Crystal; Theory; Remark; Result
non-crystalline Al0.48Si0.47La0.05O0.92N0.54; ML-r²SCAN; a learned potential made the glass; predicted E_g including tail states 3.22 eV
amorphous Si45Sr42Ti13 oxynitride with 17% N; ML-HSE; a learned potential made the glass; predicted E_g including tail states 3.84 eV
non-crystalline Y2O3-SiO2-La2O3 (molar ratio 31.2:61.1:7.6); ML-r²SCAN; a learned potential made the glass; predicted E_g including tail states 4.55 eV
non-crystalline Si0.56La0.27Y0.17O1.38N0.26; ML-r²SCAN; a learned potential made the glass; predicted E_g including tail states 3.68 eV
non-crystalline As20S50Sb30; ML-HSE; a learned potential made the glass; predicted E_gap (excl. tail states) 2.16 eV
non-crystalline Y2O3-MgO (molar ratio 92.3:7.7); ML-HSE; a learned potential made the glass; predicted E_g including tail states 4.71 eV
non-crystalline SiO2-La2O3-HfO2-MgO (molar ratio 67.1:17.6:10.6:4.7); ML-HSE; a learned potential made the glass; predicted E_g including tail states 5.75 eV
non-crystalline Si0.83Ta0.17O1.41N0.45; ML-HSE; a learned potential made the glass; predicted E_g including tail states 3.50 eV
amorphous As74Sb8S18; ML-r2SCAN+D3; a learned potential made the glass; predicted E_gap (excl. tail states) 1.30 eV
non-crystalline As47S29Ga19Sb5; ML-HSE; a learned potential made the glass; predicted E_gap (excl. tail states) 1.85 eV
non-crystalline SiO2-TiO2-SrO (molar ratio 60:37:3); ML-r²SCAN; a learned potential made the glass; predicted E_g including tail states 3.30 eV
non-crystalline SiO2-La2O3 (molar ratio 91.9:8.1); ML-r²SCAN; a learned potential made the glass; predicted E_g including tail states 4.58 eV